Estimates from a network trained on simulations for real and hypothetical materials.

[ML-r2SCAN+U] Sm2MnScO6 (P-1) (remark: 4f levels left out): pressure derivative of the band gap = -10 meV/GPa